a-Hf0.7Al0.18Ta0.12O1.97 by ML-r2SCAN+rVV10 (remark: a learned potential made the glass) -> density (d) 8.49 g/cm^3
a-Zr0.92Al0.08O1.96 by ML-r2SCAN+rVV10 (remark: a learned potential made the glass) -> density (d) 5.38 g/cm^3
a-Zr0.37Ti0.33Hf0.3O2 by ML-r2SCAN+rVV10 (remark: a learned potential made the glass) -> density (d) 6.25 g/cm^3
a-Hf0.95W0.05O2.05 by ML-r2SCAN+rVV10 (remark: a learned potential made the glass) -> density (d) 9.29 g/cm^3
a-La0.66Sn0.19Zr0.13Si0.02O1.67 by ML-r2SCAN+rVV10 (remark: a learned potential made the glass) -> density (d) 6.13 g/cm^3
a-Al19P30Se9Te42 by ML-r2SCAN+rVV10 (remark: a learned potential made the glass) -> density (d) 4.41 g/cm^3
a-Si0.75Sc0.25OxNy (N/(N+O) = 0.53) by ML-r2SCAN+rVV10 (remark: a learned potential made the glass) -> density (d) 3.03 g/cm^3
a-Ga25S42Se33 by ML-r2SCAN+rVV10 (remark: a learned potential made the glass) -> density (d) 3.59 g/cm^3
B19Co72Nb9 amorphous alloy by ML-r²SCAN (remark: a learned potential made the glass) -> density (d) 8.43 g/cm^3
a-Ge42S19Te39 by ML-r2SCAN+rVV10 (remark: a learned potential made the glass) -> density (d) 4.82 g/cm^3
a-Sn0.41Ge0.28Zn0.27Al0.04O1.71 by ML-r2SCAN+rVV10 (remark: a learned potential made the glass) -> density (d) 5.65 g/cm^3
a-Al0.61Hf0.24W0.15O1.845 by ML-r2SCAN+rVV10 (remark: a learned potential made the glass) -> density (d) 5.62 g/cm^3